# Predictions of a model fitted to DFT for possibly hypothetical materials (not calculations)

Formula	Space group	Theory	Interband ε2 (0.5 eV)
Ca<sub>2</sub>Au<sub>7</sub>Al<sub>12</sub>	P-3	ML-r2SCAN meta-GGA	96
V<sub>3</sub>InMn<sub>2</sub>	P4/mmm	ML-r2SCAN meta-GGA	41.9
RhSnS3	P21/m	ML-r²SCAN+rVV10	7.8
Ba<sub>2</sub>Ga<sub>3</sub>Sn	Fmmm	ML-r2SCAN meta-GGA	16.6
Sn<sub>3</sub>Pd<sub>2</sub>CoAl<sub>3</sub>	R3	ML-r2SCAN meta-GGA	34.3
ScZn<sub>2</sub>Pt<sub>3</sub>	P4/mmm	ML-r2SCAN meta-GGA	47
Sc2NiAu3In4	P-4m2	ML-r2SCAN meta-GGA	62
Mn<sub>8</sub>Al<sub>2</sub>SiC	P4/mmm	ML-r2SCAN meta-GGA	48